## Te0.55Ti0.45O2 glass
ML-r2SCAN+rVV10 results
remark: a learned potential made the glass
gravimetric density: 4.9 g/cm^3

## amorphous Y56Al36Si8 oxide
ML-r2SCAN+rVV10 results
remark: a learned potential made the glass
gravimetric density: 4.3 g/cm^3

## Fe0.31Ge0.16Te0.43Se0.1 glass
ML-r2SCAN+rVV10 results
remark: a learned potential made the glass
gravimetric density: 5.7 g/cm^3

## amorphous As57In9Ge13Se21
ML-r2SCAN+rVV10 results
remark: a learned potential made the glass
gravimetric density: 5.0 g/cm^3

## silicon boron aluminum tellurium oxynitride glass (B/(Si+B+Al+Te) = 0.12, Al/(Si+B+Al+Te) = 0.06, Te/(Si+B+Al+Te) = 0.02, N/(N+O) = 0.22)
ML-r2SCAN+rVV10 results
remark: a learned potential made the glass
gravimetric density: 2.4 g/cm^3

## amorphous Si64Zr23Ge13 oxide
ML-r2SCAN+rVV10 results
remark: a learned potential made the glass
gravimetric density: 3.0 g/cm^3

## amorphous Si44Y29La27 oxynitride with 8% N
ML-r2SCAN+rVV10 results
remark: a learned potential made the glass
gravimetric density: 4.6 g/cm^3

## Al0.84Mg0.16O1.42 glass
ML-r2SCAN+rVV10 results
remark: a learned potential made the glass
gravimetric density: 3.1 g/cm^3